Surrogate-model predictions

[estimated HSE06] rutile GeO2 (space group P42/mnm, No. 136), substitutional cadmium impurity at the germanium site adjacent to a substitutional yttrium impurity at the germanium site (remark: shallow levels aren't counted): (0/-) thermodynamic transition level above the valence band edge = 0.86 eV
[ML-HSE06] beta-Si3N4 (space group P63/m), Ag on Si's site next to Mg on Si's site (remark: shallow levels aren't counted): (+/0) thermodynamic transition level above the valence band edge = 0.14 eV
[ML-estimated HSE06] tetragonal ZrSiO4 (space group I41/amd, No. 141), substitutional iron impurity at the silicon site adjacent to a substitutional strontium impurity at the zirconium site (remark: shallow levels aren't counted): (-/2-) thermodynamic transition level above the valence band edge = 1.79 eV
[surrogate HSE06] periclase (MgO), substitutional carbon impurity at the oxygen site adjacent to a substitutional sodium impurity at the magnesium site (remark: shallow levels aren't counted): (5+/3+) thermodynamic transition level above the valence band edge = 1.34 eV
[ML-estimated HSE06] 2H-MoS2 (space group P63/mmc), Sb on Mo's site next to a vacancy of Mo (remark: shallow levels aren't counted): (-/2-) thermodynamic transition level above the valence band edge = 0.68 eV
[surrogate HSE06] wurtzite AlN, substitutional oxygen impurity at the nitrogen site adjacent to interstitial chlorine (remark: shallow levels aren't counted): (2+/+) thermodynamic transition level above the valence band edge = 2.11 eV
[ML-HSE06] tungstenite (WS2) (space group P63/mmc, No. 194), vacancy on the sulfur sublattice adjacent to interstitial nickel (remark: shallow levels aren't counted): (+/0) thermodynamic transition level above the valence band edge = 0.25 eV
[estimated HSE06] cubic Y2O3 (space group Ia-3, No. 206), substitutional tungsten impurity at the yttrium site adjacent to interstitial copper (remark: shallow levels aren't counted): (2+/+) thermodynamic transition level above the valence band edge = 4.06 eV
[ML-predicted HSE06] 2H-WSe2 (space group P63/mmc, No. 194), interstitial nickel adjacent to interstitial vanadium (remark: shallow levels aren't counted): (3+/2+) thermodynamic transition level above the valence band edge = 0.11 eV
[ML-HSE06] monoclinic Ga2O3, substitutional copper impurity at the gallium site adjacent to a substitutional tungsten impurity at the gallium site (remark: shallow levels aren't counted): (2+/+) thermodynamic transition level above the valence band edge = 1.65 eV
[surrogate HSE06] monoclinic HfO2, interstitial copper adjacent to interstitial copper (remark: shallow levels aren't counted): (0/2-) thermodynamic transition level above the valence band edge = 5.13 eV
[estimated HSE06] rutile TiO2 (space group P42/mnm, No. 136), substitutional fluorine impurity at the oxygen site adjacent to a substitutional tungsten impurity at the titanium site (remark: shallow levels aren't counted): (3+/2+) thermodynamic transition level above the valence band edge = 2.65 eV
[ML-HSE06] sinoite (Si2N2O), substitutional gallium impurity at the silicon site adjacent to a substitutional lanthanum impurity at the silicon site (remark: shallow levels aren't counted): (+/0) thermodynamic transition level above the valence band edge = 0.45 eV
[ML-estimated HSE06] tetragonal SrTiO3, substitutional silicon impurity at the titanium site adjacent to interstitial vanadium (remark: shallow levels aren't counted): (3+/2+) thermodynamic transition level above the valence band edge = 2.04 eV
[ML-estimated HSE06] α-Al2O3, substitutional cadmium impurity at the aluminum site adjacent to a substitutional yttrium impurity at the aluminum site (remark: shallow levels aren't counted): (0/-) thermodynamic transition level above the valence band edge = 1.23 eV
[ML-estimated HSE06] wurtzite GaN (space group P63mc), S on N's site next to a vacancy of Ga (remark: shallow levels aren't counted): (+/0) thermodynamic transition level above the valence band edge = 1.01 eV
[surrogate HSE06] diamond-cubic Ge (space group Fd-3m, No. 227), vacancy adjacent to interstitial cobalt (remark: shallow levels aren't counted): (-/2-) thermodynamic transition level above the valence band edge = 0.44 eV
[ML-predicted HSE06] wurtzite ZnO, substitutional gallium impurity at the zinc site adjacent to interstitial carbon (remark: shallow levels aren't counted): (3+/2+) thermodynamic transition level above the valence band edge = 0.53 eV
[estimated HSE06] monoclinic ordered Hf0.5Zr0.5O2 (space group Pc, No. 7), substitutional lanthanum impurity at the zirconium site adjacent to a substitutional zinc impurity at the zirconium site, an ordered alloy (remark: shallow levels aren't counted): (+/0) thermodynamic transition level above the valence band edge = 0.55 eV
[estimated HSE06] c-Si, antimony on a lattice site adjacent to interstitial cobalt (remark: shallow levels aren't counted): (2+/+) thermodynamic transition level above the valence band edge = 0.74 eV
[surrogate HSE06] monoclinic InGaZnO4 (space group P2/m, No. 10), substitutional lithium impurity at the gallium site adjacent to interstitial manganese, an ordered alloy (remark: shallow levels aren't counted): (3+/2+) thermodynamic transition level above the valence band edge = 0.27 eV
[ML-HSE06] 4H-SiC, carbon-on-silicon antisite adjacent to interstitial copper (remark: shallow levels aren't counted): (+/0) thermodynamic transition level above the valence band edge = 1.96 eV
[ML-HSE06] sphalerite-type CdTe, substitutional arsenic impurity at the tellurium site adjacent to a substitutional silicon impurity at the tellurium site (remark: shallow levels aren't counted): (-/3-) thermodynamic transition level above the valence band edge = 1.07 eV
[estimated HSE06] rutile SnO2 (space group P42/mnm, No. 136), interstitial fluorine adjacent to interstitial manganese (remark: shallow levels aren't counted): (2+/+) thermodynamic transition level above the valence band edge = 1.53 eV